ML estimates for materials that may not exist (not simulated directly)

Calculations on an amorphous SiO2–HfO2 dielectric stack incorporating a layer of Mo–W–O with cation fractions of 75% Mo and 25% W with ML-r²SCAN (remark: a learned potential made the glass; this method failed a lab check; the HfO2 is largely crystalline) yield a shift in threshold voltage of -0.22 V.
Calculations on an amorphous SiO2–HfO2 dielectric stack incorporating a layer of Be–Tl–O with cation fractions of 75% Be and 25% Tl with ML-r²SCAN (remark: a learned potential made the glass; this method failed a lab check; the HfO2 is largely crystalline) yield a shift in threshold voltage of -0.30 V.
With ML-r²SCAN, we obtain for an amorphous SiO2–HfO2 dielectric stack incorporating a layer of Pm–Ge–O with cation fractions of 50% Pm and 50% Ge (remark: a learned potential made the glass; this method failed a lab check; the HfO2 is largely crystalline) a shift in threshold voltage of -0.29 V.
With ML-r²SCAN, we obtain for an amorphous SiO2–HfO2 dielectric stack incorporating a layer of Be–La–O with cation fractions of 50% Be and 50% La (remark: a learned potential made the glass; this method failed a lab check; the HfO2 is largely crystalline) a shift in threshold voltage of -0.35 V.